Formula	Space group	Functional	Electronic density of states at the Fermi level N(E_F) [per eV per atom]
BaIr4In6	#225	ML-PBEsol	0.65